Surrogate-model predictions for real and hypothetical materials (not calculations)

When Ta-Ge-Ti-Nb-O glass (cation ratio Ta:Ge:Ti:Nb = 56:23:15:6) is calculated with ML-r²SCAN+rVV10 (remark: a learned potential made the glass), the modulus of elasticity is 84 GPa.
When zirconium-tellurium-selenium glass (44 at.% Zr, 20 at.% Te and 36 at.% Se) is calculated with ML-r²SCAN+rVV10 (remark: a learned potential made the glass), the modulus of elasticity is 56 GPa.
We ran ML-DFT (r2SCAN) on glassy cobalt-bismuth-zirconium (67 at.% Co, 22 at.% Bi and 11 at.% Zr) (remark: a learned potential made the glass; the modulus is about 15% above a fully relaxed glass's) and found that its modulus of elasticity is 80 GPa.
When amorphous Sc44H32N24 at 2.160 g/cm³ is calculated with ML-r²SCAN+rVV10 (remark: a learned potential made the glass), the modulus of elasticity is 121 GPa.